# Approximate values from a learned model for known or invented materials (not first-principles results)

The (112) surface of Nd4Ir3Sb8 [I-42m] was studied in ML-r2SCAN meta-GGA, where its surface energy equals 0.89 J/m2.
Within ML-r2SCAN meta-GGA, Zr4Hf2Tl3C4 [Pm, no. 6] is found to have a bulk modulus of 122 GPa.
Sr5Sb [Pmmn, no. 59] was studied in ML-r2SCAN meta-GGA, where its formation energy equals -0.45 eV/atom.
ScIn2Zn3N3Te3 [Pmm2, no. 25] was studied in ML-r2SCAN+rVV10, where its formation energy equals -0.60 eV/atom.
Fe3Nb2O [P6_3/mmc, no. 194] was studied in ML-r2SCAN meta-GGA, where its shear modulus equals 97 GPa.
Within ML-r2SCAN meta-GGA, the (001) Pt15Cu8Al5Zr16 surface [P2/m, no. 10] is found to have a work function of 4.35 eV.
Within ML-r2SCAN+rVV10, Ga6WZr [P4/mmm, no. 123] is found to have a formation energy of -0.24 eV/atom.
the (0001) GaSiSe3 surface [P-31m, no. 162] was studied in ML-r2SCAN+rVV10, where its ionization potential equals 6.02 eV.
Within ML-r2SCAN meta-GGA, Ta2In2SrBa3O12 [P2_1/m, no. 11] (remark: without LO-TO splitting) is found to have a highest zone-center phonon of 827 cm-1.
PbC4NCl5S2 [P-1] was studied in ML-r2SCAN meta-GGA, where its electron effective mass equals 3.3 m_e.
Ga and Ag on each other's sites in Ag5Ga6 [Immm] (charge: 0) was studied in ML-r2SCAN meta-GGA, where its energy to exchange two nearby atoms equals 0.13 eV.
Within ML-r2SCAN meta-GGA, the (010) surface of Ni2SnAs [Pmmn] is found to have a surface energy of 1.12 J/m2.
bilayer NbCo2Se2 was studied in ML-r2SCAN+rVV10 (remark: this method failed a lab check), where its work of separation equals 0.366 J/m².
amorphous Al0.57Zr0.22Ca0.13Si0.08O0.696N0.593 was studied in ML-r2SCAN meta-GGA (remark: a learned potential made the glass), where its static dielectric constant equals 13.7.
Within ML-r2SCAN+rVV10, the (100) AlLaSr2Te5 surface [Cmc2_1, no. 36] is found to have a surface energy of 0.67 J/m2.
the (0001) SnHgAs2 surface [R3m, no. 160] was studied in ML-r2SCAN+rVV10, where its surface energy equals 0.44 J/m2.